Machine-learning estimates, not calculations

Task: estimate the surrogate HSE06 result for a pair made of a substitutional Mg impurity at the Al site and a substitutional Mg impurity at the Al site in zincblende aluminum arsenide (remark: shallow levels aren't counted).
Answer: (1-/0) thermodynamic transition level above the valence band edge 0.01 eV

Q: What does ML-estimated HSE06 give for vacancy-mediated Fe diffusion on the Si sublattice in diamond-cubic silicon [Fd-3m, cubic] (q = -1)?
A: The migration barrier is 1.37 eV.

Q: What does ML-HSE06 give for a pair made of a substitutional Be impurity at the La site and a substitutional Si impurity at the Al site in rhombohedral perovskite lanthanum aluminate (remark: shallow levels aren't counted)?
A: The (1+/2+) thermodynamic transition level above the valence band edge is 0.45 eV.

Q: What does estimated HSE06 give for a pair made of a substitutional Au dopant and a substitutional Sb dopant in germanium-I?
A: The pairing energy for Au_Ge[2-] + Sb_Ge[1+] -> (Au_Ge–Sb_Ge)[1-] (energy released on pairing) is 0.78 eV.